These calculated values have been blurred a little, so none is exact.

In the case of the H_{i}-H_{i} complex in rutile (TiO2) (remark: sensitive to the host's soft mode), the binding energy of the complex (neutral pair from neutral constituents, energy cost of separating the pair) from approximate HSE06 is about -0.15 eV.
For the binding energy of the complex (neutral pair from neutral constituents, energy cost of separating the pair) for the Hf_{Al}-Be_{Al} complex in wurtzite AlN (P6_3mc), the approximate HSE06 value is about 4.67 eV.
With approximate HSE06, the binding energy of the complex (neutral pair from neutral constituents, energy cost of separating the pair) for Sb on Si's site next to interstitial Ni in diamond cubic Si (Fd-3m) is about 0.23 eV.
Approximate HSE06 binding energy of the complex (neutral pair from neutral constituents, energy cost of separating the pair) for the H_{i}-V_{Se} complex in 2H-WSe2 (P6_3/mmc): about 2.05 eV.
Entry for Mg on Hf's site next to Y on Zr's site in HfZrO4 (Pc, an ordered alloy) (remark: the host may rearrange around Mg_Hf–Y_Zr(0); the host may rearrange around Mg_Hf(0)): approximate HSE06 binding energy of the complex (neutral pair from neutral constituents, energy cost of separating the pair) = about 0.97 eV.
The short answer is that the approximate HSE06 binding energy of the complex (neutral pair from neutral constituents, energy cost of separating the pair) for Ca on Ga's site next to Ge on Ga's site in beta-Ga2O3 (C2/m) is 3.84 eV.
Note that the approximate HSE06 binding energy of the complex (neutral pair from neutral constituents, energy cost of separating the pair) for the V_{Zn}-Li_{Zn} complex in wurtzite ZnO (P6_3mc) (remark: a level of Li_Zn(0) may be missing; Li_Zn probably holds its hole too weakly here) is 0.7 eV.
Entry for the F_{O}-F_{O} complex in rutile TiO2 (remark: sensitive to the host's soft mode): approximate HSE06 binding energy of the complex (neutral pair from neutral constituents, energy cost of separating the pair) = -0.7 eV.
